Values estimated by a neural network for known or invented materials (not first-principles results).

When a Sc$_5$Si$_3$ contact on Si(111) is calculated with ML-r2SCAN, the specific interfacial energy is 0.72 J m⁻².